Rough figures, taken from calculations and perturbed at random.

Within approximate HSE, the binding energy (positive if they attract) (between neutral defects) for a pair made of a S atom occupying a N lattice site and a B atom occupying an Al lattice site in w-aluminium nitride comes to about 0.69 eV.
Approximate HSE puts the binding energy (positive if they attract) (between neutral defects) for a pair made of a Ti atom occupying a Ga lattice site and a Sn atom occupying a Ga lattice site in β-gallium sesquioxide (C2/m) at -0.2 eV.
Note that the approximate HSE binding energy (positive if they attract) (between neutral defects) for a pair made of Ni at an interstitial site and a substitutional As atom in diamond cubic elemental silicon (remark: As_Si–Ni_i(0) is lower with its parts further apart) is -0.25 eV.
For reference, the approximate HSE binding energy (positive if they attract) (between neutral defects) for F on O's site next to Mo on In's site in bixbyite In2O3 (Ia-3) is -0.06 eV.
Modelling a pair made of a Ga atom occupying a Zn lattice site and a Cl atom occupying an O lattice site in zincite (zinc monoxide) with approximate HSE, one finds that the binding energy (positive if they attract) (between neutral defects) is about -0.9 eV.
Approximate HSE binding energy (positive if they attract) (between neutral defects) for Ge on Si's site next to P on Si's site in α-quartz SiO2 (P3221): 0.7 eV.
Turning to a pair made of the N vacancy and a C atom occupying a Si lattice site in beta-trisilicon tetranitride (remark: C_Si–v_N can rearrange into a lower defect), the approximate HSE binding energy (positive if they attract) (between neutral defects) amounts to about 2.28 eV.
For As on Si's site next to Sb on Si's site in diamond cubic Si (Fd-3m), we find the approximate HSE binding energy (positive if they attract) (between neutral defects) to be about 0.33 eV.
For a vacancy of W next to interstitial H in 2H-WSe2 (P63/mmc), the approximate HSE binding energy (positive if they attract) (between neutral defects) is 1.61 eV.
The short answer is that the approximate HSE binding energy (positive if they attract) (between neutral defects) for a pair made of H at an interstitial site and a Be atom occupying a Ga lattice site in wurtzite gallium mononitride (P6_3mc) is 4.48 eV.
Approximate HSE predicts the binding energy (positive if they attract) (between neutral defects) for Ga on Hf's site next to La on Hf's site in HfZrO4 (Pc, an ordered alloy) (remark: the host may rearrange around Ga_Hf–La_Hf(0)) to be about 1.6 eV.
For a pair made of a Sc atom occupying a Hf lattice site and a N atom occupying an O lattice site in ordered Hf0.5Zr0.5O2 (Pc, long-range-ordered alloy), we find the approximate HSE binding energy (positive if they attract) (between neutral defects) to be 1.65 eV.
Within the approximate HSE approximation, the binding energy (positive if they attract) (between neutral defects) for a pair made of a Hf atom occupying an Al lattice site and a Ge atom occupying an Al lattice site in 2H-aluminium nitride takes the value about 2.2 eV.
Note that the approximate HSE binding energy (positive if they attract) (between neutral defects) for a pair made of a Sc atom occupying a Hf lattice site and a Sc atom occupying a Hf lattice site in ferroelectric orthorhombic hafnium(IV) oxide is 0.9 eV.
In approximate HSE, the binding energy (positive if they attract) (between neutral defects) associated with Ga on Hf's site next to Y on Zr's site in HfZrO4 (Pc, an ordered alloy) is 0.72 eV.
Entry for a pair made of a S atom occupying a N lattice site and a P atom occupying a N lattice site in wurtzite gallium mononitride (P6_3mc): approximate HSE binding energy (positive if they attract) (between neutral defects) = -0.1 eV.
In the approximate HSE description of C on Si's site next to a vacancy of Si in diamond cubic Si (Fd-3m), the binding energy (positive if they attract) (between neutral defects) is about 0.22 eV.
